Surrogate-model predictions

ML-predicted r2SCAN+rVV10 gives the In(101) (I4/mmm)/FeNi(101) (P4/mmm) interface a work of separation of 2.4 J/m². ML-predicted r2SCAN+rVV10 predicts that the CaTi₂O₄(021) (Cmcm)/LaRh₂(110) (Fd3̄m) interface has a work of separation of 3.14 J/m². ML-predicted r2SCAN+rVV10 gives the Ba₂Nb₅O₉(001) (P4/mmm)/PdAs₂(100) (Pa3̄) interface a work of separation of 1.41 J/m². ML-predicted r2SCAN+rVV10 gives the Ti₂AlN(0001) (P6₃/mmc)/Ba₃MgNb₂O₉(0001) (P3̄m1) interface (remark: this method failed a lab check: work of separation) a work of separation of 1.86 J/m². ML-predicted r2SCAN+rVV10 predicts that the As(0001) (R3̄m)/ScN(100) (Fm3̄m) interface (remark: this method failed a lab check: work of separation) has a work of separation of 0.66 J/m². ML-predicted r2SCAN+rVV10 predicts that the ScGe₂(010) (Cmcm)/SrTiO₃(100) (Pm3̄m) interface (remark: this method failed a lab check: work of separation) has a work of separation of 2.52 J/m². ML-predicted r2SCAN+rVV10 gives the SrSn₂As₂(0001) (R3̄m)/ZrS₂(0001) (P3̄m1) interface (remark: this method failed a lab check: work of separation) a work of separation of 0.35 J/m². ML-predicted r2SCAN+rVV10 gives the Ir₃Si(001) (I4/mcm)/Hf₅Te₄(110) (I4/m) interface a work of separation of 2.89 J/m². ML-predicted r2SCAN+rVV10 predicts that the YSi₂(101̄1) (P6/mmm)/Cu₃TaS₄(110) (P4̄3m) interface (remark: this method failed a lab check: work of separation) has a work of separation of 0.91 J/m². ML-predicted r2SCAN+rVV10 gives the TiAl₃(001) (I4/mmm)/Bi₂OS₂(001) (P4/nmm) interface (remark: this method failed a lab check: work of separation) a work of separation of 1.94 J/m². ML-predicted r2SCAN+rVV10 gives Fm-3m ThP(100) on P6/mmm NbB2(0001) a work of separation of 3.08 J/m². ML-predicted r2SCAN+rVV10 predicts that the LiAlSi(110) (F4̄3m)/Cu₂ZnSiTe₄(110) (I4̄2m) interface has a work of separation of 0.87 J/m². ML-predicted r2SCAN+rVV10 predicts that the CuTe(001) (Pmmn)/AlAs(100) (F4̄3m) interface (remark: this method failed a lab check: work of separation) has a work of separation of 0.47 J/m². ML-predicted r2SCAN+rVV10 predicts that the DyH₂(110) (Fm3̄m)/Li₂PdO₂(001) (Immm) interface (remark: this method failed a lab check: work of separation) has a work of separation of 1.4 J/m². ML-predicted r2SCAN+rVV10 predicts that P-3m1 MgCl2(0001) on R-3m Bi2Se3(0001) has a work of separation of 0.17 J/m². ML-predicted r2SCAN+rVV10 predicts that the CoGe₂(110) (Cmce)/PtSn(101̄1) (P6₃/mmc) interface has a work of separation of 2.45 J/m². ML-predicted r2SCAN+rVV10 predicts that the FeCo(110) (Pm3̄m)/CdS(110) (F4̄3m) interface (remark: this method failed a lab check: work of separation) has a work of separation of 1.89 J/m². ML-predicted r2SCAN+rVV10 predicts that the RuAl(110) (Pm3̄m)/Bi₂Ir₂O₇(110) (Fd3̄m) interface has a work of separation of 3.24 J/m². ML-predicted r2SCAN+rVV10 predicts that the InP(110) (F4̄3m)/NdPdBi(110) (F4̄3m) interface has a work of separation of 1.26 J/m². ML-predicted r2SCAN+rVV10 predicts that P-6m2 InSe(0001) on P63/mmc MoS2(0001) has a work of separation of 0.25 J/m². ML-predicted r2SCAN+rVV10 predicts that the BaNb₄O₆(001) (P4/mmm)/ScAl₃(111) (Pm3̄m) interface has a work of separation of 1.45 J/m². ML-predicted r2SCAN+rVV10 predicts that the K(110) (Im3̄m)/Hf(101̄0) (P6₃/mmc) interface has a work of separation of 0.92 J/m². ML-predicted r2SCAN+rVV10 predicts that the TmTl(110) (Pm3̄m)/LaRh₂(111) (Fd3̄m) interface has a work of separation of 2.38 J/m². ML-predicted r2SCAN+rVV10 gives P6/mmm TaB2(10-12) on P212121 BaGeO3(001) (remark: this method failed a lab check: work of separation) a work of separation of 1.48 J/m². ML-predicted r2SCAN+rVV10 predicts that the SrNb₄O₆(001) (P4/mmm)/La(100) (Fm3̄m) interface has a work of separation of 1.86 J/m². ML-predicted r2SCAN+rVV10 gives Fm-3m Au(110) on P-6m2 WC(11-20) a work of separation of 2.96 J/m². ML-predicted r2SCAN+rVV10 predicts that the CuAu(110) (P4/mmm)/Zr₅Te₆(101̄0) (P3̄m1) interface has a work of separation of 1.65 J/m². ML-predicted r2SCAN+rVV10 predicts that P63/mcm Hf5Si3(10-10) on P63/mmc Ta4AlC3(0001) has a work of separation of 4.61 J/m². ML-predicted r2SCAN+rVV10 gives Fd-3m C(111) on P63/mmc InSe(0001) a work of separation of 1.51 J/m². ML-predicted r2SCAN+rVV10 gives the Bi₁₂SiO₂₀(110) (I23)/CaPtO₃(110) (Cmcm) interface a work of separation of 1.79 J/m². ML-predicted r2SCAN+rVV10 predicts that the CoSi₂(110) (Fm3̄m)/Ca₄As₂O(001) (I4/mmm) interface (remark: this method failed a lab check: work of separation) has a work of separation of 1.12 J/m². ML-predicted r2SCAN+rVV10 gives I4/mmm In(101) on P63/mmc Hf(0001) a work of separation of 2.8 J/m².